# Surrogate-model predictions for possibly hypothetical materials (not calculations)

| compound | symmetry | functional | result |
|---|---|---|---|
| triclinic S8H18Li2I2N2 | P-1 | ML-r2SCAN+rVV10 | K 9 GPa |
| YZn2Ge | P4/mmm | ML-DFT (r2SCAN) | Re(ε) at 633 nm -9.4 |